Compound, Symmetry, Method, Formation energy [eV per atom]
Ga1 Pt12 Sn3, P4/mmm, ML-r2SCAN, -0.42